| formula | space group | system | functional | remark | result |
|---|---|---|---|---|---|
| YClI homobilayer | - | - | ML-r2SCAN+rVV10 | this method failed a lab check | reversible work of separation per unit interface area 0.193 J/m2 |
| orthorhombic Ba1 Hg1 O5 Pr2 | Immm | - | ML-HSE | - | clamped-ion dielectric permittivity ε(∞) 4.35 |
| melt-quenched amorphous ZrO2-B2O3-TiO2 (molar ratio 72.5:9.9:17.6) | - | - | ML-r2SCAN+rVV10 | a learned potential made the glass | formation energy per atom (E_form) -3.42 eV atom⁻¹ |
| NiTe2/ZrS3 monolayer contact | - | - | ML-r2SCAN+rVV10 with HSE06 band edges | this method failed a lab check | n-SBH 0.19 eV |
| melt-quenched amorphous Si0.43Al0.31La0.26O1.42N0.19 | - | - | an ML model of a learned potential | - | volumetric mass density 3.79 g/cm^3 |
| TaO(PO4) | C2/c | - | ML-r²SCAN | - | isotopically pure average lattice thermal conductivity at 300 K (r2SCAN, BTE) 6.3 W m-1 K-1 |
| interface between crystalline Hf3MoC4 and amorphous HfO2 | - | - | ML-r²SCAN | a learned potential made the glass | work of separation W_sep without relaxation 2.03 J/m2 |
| monoclinic Mo1 Ni2 O13 Ra3 Se2 | Cm | - | ML-r²SCAN | - | clamped-ion dielectric permittivity ε(∞) 4.02 |
| tetragonal Ir3Si(110) covered by cubic BAs(110) | - | - | ML-r2SCAN+rVV10 | this method failed a lab check | work of separation (WoS) 3.51 J/m2 |
| tetragonal Lu1 Pt2 Y2 | P4/mbm | - | ML-r²SCAN | - | bulk modulus B 96 GPa |
| Ru | P63/mmc | dilute Cu solute | ML-r²SCAN | - | dissolution energy from the elemental solute 0.90 eV |
| tetragonal Ba3TiS5(001) covered by cubic Mg2Ge(110) | - | - | ML-r2SCAN+rVV10 | this method failed a lab check | work of separation (WoS) 0.86 J/m2 |